| crystal | space group | functional | remark | highest optical phonon frequency at Γ [1/cm] |
|---|---|---|---|---|
| LiCo2As3O10 | P21/m | ML-r2SCAN+U | without LO-TO splitting | 951 |
| monoclinic NaHgPO4 | Pc, monoclinic | ML-DFT (r2SCAN) | without LO-TO splitting | 1080 |
| rhombohedral SrC2Cl2N2 | R3c, rhombohedral | ML-DFT (r2SCAN) | without LO-TO splitting | 2222 |
| rhombohedral copper thiocyanate | R3m, rhombohedral | ML-DFT (r2SCAN) | without LO-TO splitting | 2142 |
| monoclinic lutetium tantalum rhenium oxide Lu12Ta3ReO28 | C2, monoclinic | ML-DFT (r2SCAN) | without LO-TO splitting | 816 |
| trigonal terbium indium sulfide TbIn2S5 | P-3, trigonal | ML-r2SCAN+rVV10 | without LO-TO splitting | 396 |
| A-site-ordered spinel CuGaCr4S8 | - | ML-DFT (r2SCAN) | without LO-TO splitting | 398 |
| rhombohedral silver lithium aluminum fluoride Ag2LiAl3F12 | R-3m, rhombohedral | ML-DFT (r2SCAN) | without LO-TO splitting | 713 |
| monoclinic LiCoSi2S6 | C2/c, monoclinic | ML-r2SCAN+U | without LO-TO splitting | 584 |
| PuFeAsN | P4/nmm | ML-DFT (r2SCAN) | without LO-TO splitting | 575 |
| orthorhombic Zn2HfGeO6 | Pbca, orthorhombic | ML-DFT (r2SCAN) | without LO-TO splitting | 829 |
| triclinic CaAl7N3O19 | P-1, triclinic | ML-DFT (r2SCAN) | without LO-TO splitting | 1361 |